To the reader: each result here is what a machine-learned model estimates the named functional would give, not a calculation or measurement. Some random noise has been added.

Within ML-r2SCAN, the interface segregation energy (lowest-energy interface site minus semiconductor bulk site) for the YIn3 (relaxed from COD 1539399)/Si(001) heterointerface hosting In on the Si sublattice (remark: an idealized interface) comes to -2.27 eV.
Within ML-r2SCAN, the energy of segregation (dopant at the optimal interface site minus dopant in the semiconductor) for an interstitial Al atom at the plane of contact between ZrGe and Ge(110) (remark: an idealized interface) comes to -2.3 eV.
Property: dopant segregation energy (positive if the dopant prefers the semiconductor interior to every interface site); system: a single Ge atom replacing Si in the interfacial region of Ni2Ge (Co2Si type)/Si(110) (remark: an idealized interface); ML-r2SCAN value: 0.06 eV.
ML-r2SCAN dopant segregation energy for substitutional Mg at the interface of Ge(001) with an overlayer of Hf2Cu (remark: an idealized interface): about -1.9 eV.
What does ML-r2SCAN give for the interface segregation energy (lowest-energy interface site minus semiconductor bulk site) of one N atom in place of a host Ge atom at the interface between Sc3Si5 and Ge(001) (remark: an idealized interface)? -2.8 eV.
If ML-r2SCAN is used for an interstitial Cr atom at the interface between Hf2Ga3 and Si(110) (remark: an idealized interface), the resulting interface segregation energy is -3.5 eV.
Note that the ML-r2SCAN interfacial dopant segregation energy for the CaSi/Si(110) interface with substitutional Zn on the Si site (remark: an idealized interface) is -1.23 eV.
Modelling the O interstitial at the amorphous Hf0.7Al0.3O1.59N0.18/SiGe(001) interface (remark: an idealized interface; a learned potential made the glass) with ML-r2SCAN, one finds that the bulk-to-interface transfer energy (dopant energy at the best interface site minus that in the semiconductor) is -0.7 eV.
Turning to the S-on-Si substitution at the buried interface of La-covered SiGe(110) (remark: an idealized interface), the ML-r2SCAN segregation energy (negative when the best interface site is more stable than a site inside the semiconductor) amounts to -3.8 eV.
Property: interfacial segregation energy (energy at the preferred interface site, taking the semiconductor interior as zero); system: the ZrGe/Si(111) interface with interstitial Co (remark: an idealized interface); ML-r2SCAN value: -2.34 eV.
Estimated interfacial dopant segregation energy for a single S interstitial at the buried interface of LaCu2 (relaxed from COD 1524225)-covered Ge(110) (remark: an idealized interface) (ML-r2SCAN): about -3.9 eV.
As for C at a site normally held by Si at the interface between Y5Ge3 and Si(001) (remark: an idealized interface), the segregation energy (negative when the best interface site is more stable than a site inside the semiconductor) with ML-r2SCAN comes out at -0.66 eV.
